Machine-learning estimates, not calculations

[estimated r2SCAN+rVV10] Ia-3 Lu2O3(100) on Fm-3m MgS(100): work of interfacial separation = 1 J/m2
[estimated r2SCAN+rVV10] Cmc2_1 MoP2(010) on R-3m AgInO2(01-12) (remark: this method failed a lab check: work of separation): work of interfacial separation = 1.3 J/m2
[estimated r2SCAN+rVV10] Pnma Ni2Si(100) on Fd-3m LuIr2(110): work of interfacial separation = 4.6 J/m2
[estimated r2SCAN+rVV10] I4/mmm SrGa4(101) on Im-3m Mo(110): work of interfacial separation = 3.4 J/m2
[estimated r2SCAN+rVV10] Cmcm SrSn(001) on Fm-3m YSb(100): work of interfacial separation = 0.7 J/m2
[estimated r2SCAN+rVV10] I-42d CuInS2(110) on R-3 CaSnO3(10-14): work of interfacial separation = 1.1 J/m2
[estimated r2SCAN+rVV10] P6/mmm SrPd5(10-10) on P6_3/mmc SrAgP(10-10) (remark: this method failed a lab check: work of separation): work of interfacial separation = 2.5 J/m2
[estimated r2SCAN+rVV10] Fm-3m Au(100) on F-43m NbFeSb(110) (remark: this method failed a lab check: work of separation): work of interfacial separation = 2.7 J/m2
[estimated r2SCAN+rVV10] R-3m PdCoO2(0001) on Pm-3n Nb3Te(111): work of interfacial separation = 4.8 J/m2
[estimated r2SCAN+rVV10] Fm-3m TbAs(100) on Fm-3m ZrN(100): work of interfacial separation = 1.3 J/m2
[estimated r2SCAN+rVV10] P4_2/mnm SnO2(101) on P2_12_12_1 BaSiO3(001): work of interfacial separation = 1.3 J/m2
[estimated r2SCAN+rVV10] I4/mcm Co2B(101) on Pnma SrHfO3(001) (remark: this method failed a lab check: work of separation): work of interfacial separation = 1.7 J/m2
[estimated r2SCAN+rVV10] R-3m RbLaS2(10-14) on F-43m BN(110): work of interfacial separation = 0.4 J/m2
[estimated r2SCAN+rVV10] C2 Ni5Ge3(100) on Fm-3m Co2FeAl(111): work of interfacial separation = 4.1 J/m2
[estimated r2SCAN+rVV10] C2/c NdNbO4(22-1) on Cmcm MgTi2O5(001): work of interfacial separation = 1.4 J/m2
[estimated r2SCAN+rVV10] P6_3/mmc Mg(0001) on P2_1/c Ca3WO6(010) (remark: this method failed a lab check: work of separation): work of interfacial separation = 1.3 J/m2
[estimated r2SCAN+rVV10] F-43m LiZnN(110) on P2_1/m TiS3(10-1): work of interfacial separation = 1.4 J/m2
[estimated r2SCAN+rVV10] P4/mbm Hf3Si2(110) on R-3m PtCoO2(0001): work of interfacial separation = 7.3 J/m2
[estimated r2SCAN+rVV10] Pm-3m TaIr3(100) on I4_1/a CaWO4(001) (remark: this method failed a lab check: work of separation): work of interfacial separation = 2.4 J/m2
[estimated r2SCAN+rVV10] Pm-3m SrTl(100) on P-3m1 SrMg2N2(10-11) (remark: this method failed a lab check: work of separation): work of interfacial separation = 0.9 J/m2
[estimated r2SCAN+rVV10] Cmcm HfGe2(010) on P6/mmm HfB2(0001): work of interfacial separation = 4.8 J/m2
[estimated r2SCAN+rVV10] P4/mmm MnPt(110) on I4/mmm TiAl3(001): work of interfacial separation = 4.6 J/m2
[estimated r2SCAN+rVV10] P-3m1 Ti2O(10-10) on Ibam V6Si5(110): work of interfacial separation = 4.7 J/m2
[estimated r2SCAN+rVV10] Fm-3m ErSb(100) on Pm-3m ScPd3(100): work of interfacial separation = 2.4 J/m2
[estimated r2SCAN+rVV10] Cmcm TiSi2(021) on R-3c LaAlO3(10-14) (remark: this method failed a lab check: work of separation): work of interfacial separation = 1.4 J/m2
[estimated r2SCAN+rVV10] P6_3/mmc Ru(0001) on P4/mmm NbIr(110): work of interfacial separation = 5.5 J/m2
[estimated r2SCAN+rVV10] Pm-3n V3Si(100) on Pm-3m PrHg(111): work of interfacial separation = 2.6 J/m2
[estimated r2SCAN+rVV10] R-3m NaInS2(10-14) on Fd-3m Si(110): work of interfacial separation = 1.1 J/m2
[estimated r2SCAN+rVV10] Ibam V6Si5(011) on Cmm2 V2MoO8(010) (remark: this method failed a lab check: work of separation): work of interfacial separation = 2.7 J/m2
[estimated r2SCAN+rVV10] Pm-3m ZrIr3(100) on P4/nmm WO3(001) (remark: this method failed a lab check: work of separation): work of interfacial separation = 1.9 J/m2
[estimated r2SCAN+rVV10] Fddd TiSi2(001) on R-3m MgB9N(0001) (remark: this method failed a lab check: work of separation): work of interfacial separation = 3 J/m2
[estimated r2SCAN+rVV10] Pm-3m CsPbCl3(100) on Pnnm FeP2(101): work of interfacial separation = 0.6 J/m2